At the ML-DFT (r2SCAN) level, Cu8SnS8 (space group P-4m2) shows a shear modulus of elasticity of 25.7 GPa.

According to ML-hybrid DFT (HSE06), Cl3In3O18TeW2 (space group Fdd2) has an estimated band gap of 3.93 eV.

According to ML-hybrid DFT (HSE06), the (001) Ba2CaSSn2Te4 surface (space group P2/m) (from the bulk band edges) has an ionization potential of 4.26 eV.

According to ML-r²SCAN+rVV10 with HSE06 band edges, N on S's site in HfZr3Ge4S12O4 (space group Cmc21) (remark: further charges may be stable) has an ε(0/1-) − Ev of 0.58 eV.

At the ML-r²SCAN with HSE06 band edges level, Y_Ti in Ba4Y2Ti4O15 (barium yttrium titanium oxide) (space group R3) (in the growth regime where the defect forms most readily) (remark: further charges may be stable) shows a midgap formation energy of 0.49 eV.

According to ML-HSE06 + SOC, InAsP (6.25% P)/AlGaSb (62.5% Al), coherently strained to (001)-oriented InAs (remark: this method failed a lab check) has a VBO (InAs0.9375P0.0625 relative to Al0.625Ga0.375Sb) of -0.39 eV.

According to ML-DFT (r2SCAN), Gd2Si2Tl (space group P4/mbm) has a shear modulus of elasticity of 44.9 GPa.

According to ML-r²SCAN+rVV10, Ac3AlO6 (actinium aluminum oxide) (space group P3m1) (remark: without LO-TO splitting) has a highest optical phonon frequency at Γ of 749 cm-1.

According to ML-r²SCAN+rVV10 with HSE06 band edges, orthorhombic strontium metavanadate (100) covered by hexagonal tungsten disulfide (0001) has a VBO (WS2 relative to SrV2O6) of 3.74 eV.

According to ML-r²SCAN+rVV10, R32 Ni3S2(10-11) on R3m Sb2TeSe2(0001) (remark: this method failed a lab check) has a work of separation per unit area of 0.50 J m⁻².

At the ML-DFT (r2SCAN) level, Fe45Al38Nb17 glass (remark: a learned potential made the glass; the modulus is about 15% above a fully relaxed glass's) shows a Young's modulus E of 135 GPa.

According to ML-DFT (r2SCAN), B1 calcium polonide has an effective mass of holes of 0.46 mₑ.

At the ML-r²SCAN+rVV10 with HSE06 band edges level, the zirconium(0001)/monolayer MoSSe (S side down) junction (remark: this method failed a lab check) shows a Schottky barrier height for electrons of 0.74 eV.

At the ML-r²SCAN+rVV10 level, a (110)-oriented surface of Ru2Pd3Sb5 (ruthenium palladium antimonide) (space group Pmn2_1) shows a surface energy γ of 1.23 J m⁻².

According to ML-r²SCAN with HSE06 band edges, Be_Cu in copper monoxide (space group P6_3mc) (remark: further charges may be stable) has an ε(1+/0) − Ev of 1.63 eV.

At the ML-r²SCAN+rVV10 level, LiAs (space group P212121) (at 300 K) shows a lattice thermal conductivity κl in the absence of isotopic disorder of 1.61 W m⁻¹ K⁻¹.